Rough figures, taken from calculations and perturbed at random.

With approximate HSE06, the metastable transition level above valence band (0/-1) for the Mg-C pair (Mg_Ga–C_N) in wurtzite GaN is 0.85 eV.
For a-Pt0.50Si0.50/Si (contact sample 2, dopant: Sb_Si, plane 2, site 4, NN: 4 Si), the segregation energy from the bulk expected from approximate r²SCAN (VASP, relaxed) is about -0.77 eV.
For a system consisting of the Ge-Au pair (Ge_Si–Au_Si) in diamond cubic Si, the approximate HSE06 binding energy (positive if they attract) (Au_Si(0) + Ge_Si(0) → Au_Si–Ge_Si(0)) is -0.11 eV.
The short answer is that the approximate r²SCAN+rVV10 with HSE06 band edges valence offset (film less substrate) for orthorhombic Sr2Ta2O7(010) covered by orthorhombic BaSiN2(010) is about 3.7 eV.
The transition level below conduction band (0/-1) that approximate HSE06 assigns to the vacancy-P pair (V_N–P_N) in wurtzite GaN is about 0.53 eV.
For the interface between crystalline MoNbN2 and a-ZrO2 (remark: a learned potential made the glass; doubtful), the approximate r²SCAN with HSE06 band edges hole barrier is 4.7 eV.
At the approximate HSE06 level, the binding energy (positive if they attract) (Fermi level at the conduction band's bottom) for the N-Ca pair (N_O–Ca_Y) in cubic Y2O3 is -0.6 eV.
[approximate HSE06] The binding energy (positive if they attract) (between neutral defects) for the vacancy-Zn pair (V_O–Zn_In) in cubic In2O3 is 2.8 eV.
The approximate LDA (Quantum ESPRESSO, on a learned potential's structure) segregation energy per defect for a (11-23) grain boundary in Ru, second form, with S in hole 2 is about -2.52 eV.
Question: For diffusion of interstitial O in hcp Ti (P63/mmc), what is the migration barrier (in all three dimensions) in approximate r²SCAN? Answer: about 2.22 eV.
Next is 1L-WTeS/1L-HgI2, where approximate r²SCAN+rVV10 with HSE06 band edges puts the electron barrier from the lower sheet into the upper at about -0.78 eV.
Turning to R-3m NaTmS2(10-14) on Cmc21 SrBi2Ta2O9(100) (remark: 4f levels left out), the approximate r²SCAN+rVV10 with HSE06 band edges valence offset (film less substrate) amounts to 1.48 eV.
With the approximate r²SCAN+rVV10 with HSE06 band edges functional, the hole barrier from the lower sheet into the upper for 1L-MoS2/1L-PdSe2 (remark: this method failed a lab check: barrier for holes) works out to about -0.1 eV.
The short answer is that the approximate r²SCAN activation energy of diffusion for vacancy-mediated Mn diffusion on the Ru sublattice in hcp Ru (P63/mmc) is 5.64 eV.
With approximate HSE06, the metastable transition level below conduction band (-1/-2) for the Ga-Al pair (Ga_Ti–Al_Ti) in rutile TiO2 (remark: sensitive to the host's soft mode) is about 2.66 eV.
Within the approximate r²SCAN approximation, the segregation energy (from the interior of Si0.5Ge0.5) for Se in place of Ge or Si at the interface of Si0.5Ge0.5 on Ge(001) (1.55×10¹⁴ per cm²) (remark: the alloy is an ordered stand-in) takes the value about 0.0 eV.
Approximate PBE0 binding energy (positive if they attract) (F_i(-1) + F_i(-1) → F_i–F_i(-2)) for interstitial F next to interstitial F in InGaZnO4 (P2/m, an ordered alloy) (remark: F_i can rearrange into a lower defect): 0.39 eV.
Turning to vacancy-mediated La diffusion on the Zr sublattice in tetragonal ZrO2 (P42/nmc, q = -5) (remark: r2SCAN's barrier changed by -3.96 eV from the smaller supercell to the larger, so it may not be converged in the cell's size; With this defect the whole of the smaller supercell can distort from the tetragonal structure, and fall in r2SCAN by 1.0 eV; The lowest form's or the saddle's largest moves, in the smaller cell and then in HSE06, add up to over 0.8 Å, so HSE06's value is less sure), the approximate r²SCAN top of the highest hop in which the guest moves amounts to about 2.71 eV.
